Estimated by a model fitted to DFT

With ML-predicted r2SCAN+rVV10, we obtain for the nickel(111)/tetragonal zirconia-type hafnium oxide (001) interface (remark: this method failed a lab check: a work of adhesion's change between two substrates) an interfacial work of separation of 1.37 J/m2.

With ML-predicted r2SCAN+rVV10, we obtain for hexagonal osmium(10-10) on rhombohedral indium borate (10-11) (remark: this method failed a lab check: work of separation) an interfacial work of separation of 1.53 J/m2.

With ML-predicted r2SCAN+rVV10, we obtain for tetragonal indium(101) on tetragonal copper aluminum ditelluride (001) (remark: this method failed a lab check: work of separation) an interfacial work of separation of 0.35 J/m2.

With ML-predicted r2SCAN+rVV10, we obtain for hexagonal copper(II) sulfide (0001) on orthorhombic Ru2Si(001) an interfacial work of separation of 2.39 J/m2.

With ML-predicted r2SCAN+rVV10, we obtain for cubic rhodium silicide (110) on orthorhombic Ag3Sn(100) an interfacial work of separation of 1.85 J/m2.

Calculations on orthorhombic nickel germanide (011) on cubic niobium(110) with ML-predicted r2SCAN+rVV10 yield an interfacial work of separation of 3.41 J/m2.

With ML-predicted r2SCAN+rVV10, we obtain for the CuZn(110)/niobium carbide (001) interface (remark: this method has passed no lab check, and failed one on pairs that react) an interfacial work of separation of 1.94 J/m2.

With ML-predicted r2SCAN+rVV10, we obtain for the platinum(001)/dimolybdenum carbide (111) interface (remark: this method has passed no lab check, and failed one on pairs that react) an interfacial work of separation of 4.51 J/m2.